A fitted model's guesses for known or invented materials (not first-principles results):

We ran ML-r²SCAN on a (100)-oriented Li$_2$SiSe$_3$ surface (space group Cmc2$_1$) and found that its ionization energy is 5.88 eV. We ran ML-HSE06 with spin–orbit coupling on the Si$_{1-x}$Ge$_x$ (x = 0.9375)/In$_{0.4375}$Al$_{0.5}$Ga$_{0.0625}$As$_{0.1875}$Sb$_{0.8125}$ heterojunction, strained to Cd$_{0.625}$Mg$_{0.375}$S (110) (remark: this method failed a lab check) and found that its conduction band lineup (second layer measured from the first layer) is 0.39 eV. When the 1L BiOBr/VS$_2$ interface is calculated with ML-r2SCAN+rVV10 with HSE06 band edges (remark: this method failed a lab check), the φ$_{Bn}$ is 0.79 eV. We ran ML-HSE06 with spin–orbit coupling on Al0.0625Ga0.9375As0.1875Sb0.8125/MgS0.3125Se0.6875 on ZnTe(001) (remark: this method failed a lab check) and found that its conduction band lineup (second layer measured from the first layer) is 0.44 eV.